Neither calculated nor measured, every value below is a machine-learned model's estimate of what the named method would find. Some random noise has been added.

Question: For a Ti interstitial next to a La dopant on a Si site in 3C-SiC (#216), what is the pairing energy (energy released on pairing) for neutral defects in estimated HSE06? Answer: about 2.4 eV.
Estimated HSE06 | a complex of a substitutional Sr impurity at the Ge site and interstitial Fe in zinc blende SiGe (ordered alloy) | binding energy of the complex for neutral defects (positive means attraction) | 2.6 eV
This section concerns Tl on SiGe(110) with an interstitial Pd atom at the interface (remark: an idealized interface), whose dopant segregation energy (positive if the dopant prefers the semiconductor interior to every interface site) in estimated r2SCAN is -1.4 eV.
The work of separation after relaxation for Rh(111) bonded to Al2O3(0001) (corundum type) with 1.2e15 atoms/cm² of H in between (remark: not checked against measurements), according to estimated r2SCAN, is about 0.7 J/m2.
Based on estimated HSE06, the complex binding energy (positive if bound) for neutral pair from neutral constituents for the (F_Si–Scᵢ) defect complex in zinc-blende SiGe (an ordered alloy) is estimated at about 2.69 eV.
The estimated HSE06 prediction for the pairing energy (positive = bound) for neutral defects of the (Fe(i)–Ti(Si)) defect complex in sinoite (Si2N2O) is 1.6 eV.
With the estimated HSE06 functional, the Eb (isolated defects minus complex) for neutral defects for the V_Ge–Pdᵢ complex in Ge works out to about 3.1 eV.
Going by estimated r2SCAN, the segregation energy per atom (most stable interface position minus a position inside the semiconductor) for substitutional Be on the Si site at the interface of SiGe(110) with an overlayer of VPt (remark: an idealized interface) should be -1.04 eV.
Estimated r²SCAN+rVV10 | Sn(100) on rock salt-type ZrN(001) with H impurities at 1.4e15 cm⁻² where the two meet (remark: this method has passed no lab check, and failed one on pairs that react) | impurity-modified work of separation | 1.00 J/m2
Estimated binding energy of the complex (neutral defects, energy released on pairing) for a Cd–W defect pair (Cd<sub>Si</sub>–W<sub>i</sub>) in zinc-blende SiGe (chemically ordered alloy) (estimated HSE06): 1.5 eV.
Applied to a single vanadium interstitial attached to a vacancy whose nearest neighbours include four Sn in diamond cubic elemental silicon (Fd3̄m, #227), estimated HSE06 gives the interstitial trapping energy (energy before capture minus energy after, neutral charge states throughout) as about 1.66 eV.
Evaluating the complex binding energy for neutral defects (isolated defects minus complex) for the Hf_Si-Zn_Si associate in zinc-blende SiGe (F-43m, ordered alloy phase) with estimated HSE06 gives about 0.4 eV.
Result for a dopant-vacancy complex of composition Ga2InV in diamond-cubic Ge (Fd-3m) (remark: all defects neutral), estimated HSE06 level, total cluster binding energy: 2.82 eV.
